Surrogate-model predictions

Compound & Theory & Remark & Ideal work of separation [J m-2] \\
\hline
Fm-3m HoS (100)/Fd-3m HfW2 (111) interface & ML-estimated r2SCAN+rVV10 & - & 2.5 \\
Pt(001) on KCl(001) (rock salt structure) & ML-estimated r2SCAN+rVV10 & this method failed a lab check: a work of adhesion's change between two substrates & 0.5 \\
Pn-3m Ag2O (110)/Fm-3m Na2Se (110) interface & ML-estimated r2SCAN+rVV10 & - & 1 \\
Fm-3m Pd(111) on P-3m1 SrMg2Bi2(10-11) & ML-estimated r2SCAN+rVV10 & this method failed a lab check: work of separation & 1.9 \\
Ni (111) on a TiO2-terminated BaTiO3 (001) substrate & ML-estimated r2SCAN+rVV10 & this method failed a lab check: a work of adhesion's change between two substrates & 1.8 \\
P4/mmm NbIr(110) on Fm-3m Cu(110) & ML-estimated r2SCAN+rVV10 & - & 3.6 \\
Nb (110) on a CeO2 (110) substrate & ML-estimated r2SCAN+rVV10 & this method failed a lab check: a work of adhesion's change between two substrates & 2.8 \\
Cmc2_1 Ag2GeS3 (110)/Fddd Sc2Te3 (001) interface & ML-estimated r2SCAN+rVV10 & - & 0.6 \\
Pnma HfSi(001) on I4/mcm Mo5Si3(110) & ML-estimated r2SCAN+rVV10 & - & 3.4 \\
P3_121 Te (10-10)/Cmc2_1 Al4CO4 (010) interface & ML-estimated r2SCAN+rVV10 & - & 0.4 \\
R-3c GaF3 (01-12)/Pnma CaSnO3 (010) interface & ML-estimated r2SCAN+rVV10 & - & 0.8 \\
P4_2/nmc HfO2 (001)/Pna2_1 ZnSiN2 (010) interface & ML-estimated r2SCAN+rVV10 & - & 3 \\
Fm-3m Ag(111) on Pm-3n Nb3Pt(110) & ML-estimated r2SCAN+rVV10 & - & 2.9 \\
Ibam V6Si5 (011)/R-3m Ge4As2Te7 (0001) interface & ML-estimated r2SCAN+rVV10 & this method failed a lab check: work of separation & 1.4 \\
P4/mmm TiAlN2 (001) [rock salt (100)]/I-42d CdSnP2 (100) interface & ML-estimated r2SCAN+rVV10 & this method failed a lab check: work of separation & 1.2 \\
Fm-3m Ir(100) on I41/a BaWO4(101) & ML-estimated r2SCAN+rVV10 & this method failed a lab check: work of separation & 0.7 \\
Pm-3m PrMg (100)/P2_1/c Ca3WO6 (010) interface & ML-estimated r2SCAN+rVV10 & this method failed a lab check: work of separation & 2 \\
Pm-3m CoGa(110) on Pm-3m Ca3BiN(110) & ML-estimated r2SCAN+rVV10 & this method failed a lab check: work of separation & 1.2 \\
Fm-3m Fe3Al (110)/P-62m SrP (10-10) interface & ML-estimated r2SCAN+rVV10 & this method failed a lab check: work of separation & 2 \\
I4/m Ti5Te4 (100)/Pnma YAlO3 (100) interface & ML-estimated r2SCAN+rVV10 & this method failed a lab check: work of separation & 0.9 \\
CuPd (110) on a 4H-structured SiC (10−10) substrate & ML-estimated r2SCAN+rVV10 & this method failed its lab check & 3.1 \\
Fm-3m Au (111)/P-3m1 Ta2C (10-10) interface & ML-estimated r2SCAN+rVV10 & - & 4.5 \\
Al(001) on ZrSi(111) (FeB structure) & ML-estimated r2SCAN+rVV10 & this method has passed no lab check, and failed one on pairs that react & 2.4 \\
P6/mmm BaAg5 (0001)/Fm-3m RbI (110) interface & ML-estimated r2SCAN+rVV10 & this method failed a lab check: work of separation & 0.4 \\